All results below come from a machine-learned surrogate that estimates what the named method would give; none is a calculation or measurement. Some random noise has been added.

Estimated interface segregation energy for one Cr atom in an interstitial position at the plane of contact between Ga (α-gallium) and Ge(001) (remark: an idealized interface) (surrogate r2SCAN): -2.2 eV.
With surrogate r2SCAN+rVV10, the interfacial work of separation (both surfaces relaxed, impurity retained by the one that binds it more strongly) for Pb(001) in contact with TaN-ended TaN(11-21) (ε-TaN structure) across an interface containing Cl impurities at 8.6e14 cm⁻² (remark: this method has passed no lab check, and failed one on pairs that react) is 0.53 J/m2.
Evaluating the binding energy (energy released when two neutral defects form a neutral pair) for Si occupying one O site with interstitial Sc as its nearest neighbour in GeO2 (P3121) with surrogate HSE06 gives 3.0 eV.
The pair binding energy (neutral charge states, negative if unbound) for a pair of adjacent defects in monolayer MoTe2 comprising In substituting for Te and the Cd_Te substitutional defect, according to surrogate HSE06, is 0.9 eV.
This section concerns the nearest-neighbour configuration of one As atom in place of a host Ge atom and interstitial C in germanium, whose neutral complex binding energy in surrogate HSE06 is about 1.5 eV.
This section concerns the nearest-neighbour pair of an interstitial Zr atom and substitutional Sn in germanium (remark: all defects neutral), whose defect-pair binding energy in surrogate HSE06 is about 0.4 eV.
Note that the surrogate r2SCAN work of separation (relaxed, with the impurity staying on whichever surface gives the lower energy) for the Cu(001)-on-Al-ended 211 MAX-type V2AlC(0001) interface carrying 12.9 atoms of O per square nanometre (remark: not checked against measurements) is 0.8 J/m2.
Result for one C atom in place of a host Si atom paired with substitutional C on the N site at nearest-neighbour distance in β-Si3N4, surrogate HSE06 level, neutral-pair binding energy (positive when the pair is more stable than its separate neutral parts): 1.3 eV.
Evaluating the work of separation for the Pd(111)/Hf-ended SrHfO3(101) (orthorhombic perovskite structure) interface after the addition of 1.2e15 atoms/cm² of P (remark: this method failed a lab check: a work of adhesion's change between two substrates) with surrogate r2SCAN+rVV10 gives about 0.5 J/m².
Turning to As on the Si sublattice at the plane of contact between amorphous Sc0.9Al0.1O1.5 and Si(001) (remark: an idealized interface; a learned potential made the glass), the surrogate r2SCAN best-site segregation energy amounts to -0.6 eV.
